Surrogate-model predictions

| Compound | Theory | Remark | Work of separation [J m⁻²] |
|---|---|---|---|
| P-43m Cu3TaS4(100) on R-3m NaErS2(10-14) | surrogate r2SCAN+rVV10 | - | 0.84 |
| Al3Sc(111) on TaN-ended Ta2N(−12−11) (ε-Fe2N structure) | surrogate r2SCAN+rVV10 | this method has passed no lab check, and failed one on pairs that react | 3.09 |
| Pm-3m ThRh3(100) on I4/mmm In(001) | surrogate r2SCAN+rVV10 | - | 3.99 |
| magnesium telluride (11-20) [P6₃mc] on top of bismuth trifluoride (101) [Pnma] | surrogate r2SCAN+rVV10 | - | 0.84 |